Surrogate-model predictions

Crystal  Theory  Remark  Work of separation [J/m²]
Zr3Te(101) (I-4)/AgScO2(0001) (R-3m) interface  surrogate r2SCAN+rVV10  this method failed a lab check: work of separation  3.18
Ti8C5(01-15) (R-3m)/BaAg5(0001) (P6/mmm) interface  surrogate r2SCAN+rVV10  -  2.25
BaAg5(10-10) (P6/mmm)/Cu(111) (Fm-3m) interface  surrogate r2SCAN+rVV10  -  2.17
MgAg(110) (Pm-3m)/MgCl2(0001) (P-3m1) interface  surrogate r2SCAN+rVV10  this method failed a lab check: work of separation  0.2